crystal; symmetry; theory; remark; predicted band gap [eV]
tetragonal Sc5Au4In; No. 123; ML-r2SCAN meta-GGA; -; 0.00
orthorhombic Co5Pt2In4; No. 55; ML-r2SCAN meta-GGA; -; 0.00
orthorhombic SrAu3Al2; No. 62; ML-DFT (PBEsol); -; 0.00
La7UCoGe4Ir4; P4/mmm; ML-r2SCAN meta-GGA; -; 0.00
hexagonal LaIn5; No. 191; ML-r2SCAN meta-GGA; -; 0.00
tetragonal Dy8Sc9Ge5Sb15Rh3; No. 81; ML-r2SCAN meta-GGA; 4f levels left out; 0.00
tetragonal WMnO4; No. 125; ML-r2SCAN meta-GGA; -; 1.27
monoclinic SrYMg2Au4; No. 12; ML-r2SCAN meta-GGA; -; 0.00
ZrZnSn; I4/mmm; ML-r2SCAN meta-GGA; -; 0.00
V6Ni13O25; C2/c; ML-r²SCAN+U; -; 0.70
orthorhombic HfNb2Al6Rh9; No. 63; ML-r2SCAN meta-GGA; -; 0.00
Mg2B6Te3O20; R-3; ML-r2SCAN meta-GGA; -; 3.76
cubic Nb4SnTe4; No. 216; ML-r2SCAN meta-GGA; -; 0.00
tetragonal Li3Pr6Co5C6S11; No. 100; ML-r²SCAN+rVV10; 4f levels left out; 0.00
orthorhombic CuTa3Se8; No. 44; ML-r²SCAN+rVV10; -; 0.00
triclinic Zn5OSe4; No. 1; ML-r2SCAN meta-GGA; -; 1.29
tetragonal ZnCoSnTe4; No. 111; ML-r²SCAN+rVV10; -; 0.05
Ca4Rh7Bi6; C2; ML-r²SCAN+rVV10; -; 0.00
orthorhombic MgSiN2; No. 33; ML-r2SCAN meta-GGA; -; 4.84
trigonal Mg8TaS9; No. 164; ML-r²SCAN+U; -; 0.78
monoclinic Au7IrTa4Te8; No. 8; ML-r2SCAN meta-GGA; -; 0.17
cubic GaMo4Te8; No. 216; ML-r²SCAN+rVV10; -; 0.13
monoclinic Ca2Pd2Ge; No. 15; ML-r2SCAN meta-GGA; -; 0.00
monoclinic Ca3YPt; No. 12; ML-r2SCAN meta-GGA; -; 0.00